# Approximate values from a learned model for materials that may not exist (not calculations)

compound  space group  case  method  remark  result
Pb<sub>3</sub>Sr<sub>5</sub>  P6<sub>3</sub>/mcm  (10-10) slab  ML-DFT (LDA)  -  E<sub>surf</sub> 0.6 J m⁻²
TaScB<sub>4</sub>  Pbam  -  ML-DFT-r2SCAN  -  estimated VBM–CBM gap 0.0 eV
Ca<sub>2</sub>As<sub>2</sub>O<sub>7</sub>  P-1  (100) slab  ML-DFT-r2SCAN  -  E<sub>surf</sub> 0.6 J m⁻²
InPO<sub>4</sub>  Cmcm  I<sub>O</sub>, in the growth limit that most favours this defect  ML-r²SCAN with HSE06 band edges  further charges may be stable  formation energy (E<sub>F</sub> = E<sub>g</sub>/2) 2.3 eV
CsReC₃N₃  Fm3̄m  -  ML-DFT-r2SCAN  -  G 36 GPa
GaZn<sub>2</sub>PdLa  Imm2  -  ML-DFT-r2SCAN  -  ΔH<sub>f</sub> -0.6 eV per atom
Ru(0001) on a ZrSi<sub>2</sub>(111) substrate  -  -  ML-r²SCAN+rVV10  this method failed a lab check  work of interfacial separation per unit area 4.2 J m⁻²
GaAu<sub>2</sub>  Pnma  Ga_Au–Au_Ga double antisite, charge: 0  ML-DFT-r2SCAN  -  energy required to interchange two atoms on nearby lattice sites 0.6 eV
MgHgSi<sub>2</sub>As<sub>4</sub>  I-4  -  ML-HSEsol  -  static dielectric constant ε<sub>0</sub> 13
Ca<sub>2</sub>BN<sub>2</sub>H  Pnma  -  ML-DFT-r2SCAN  -  clamped-ion permittivity ε<sub>∞</sub> computed with the r2SCAN functional 3.9
Au<sub>4</sub>Tb<sub>2</sub>Rb  Immm  (112) slab  ML-DFT-r2SCAN  -  electron work function 3.0 eV
Cs<sub>24</sub>H<sub>8</sub>IrPd<sub>3</sub>  P-3m1  -  ML-DFT-PBEsol  -  intrinsic resistivity at 300 K 43 micro-ohm cm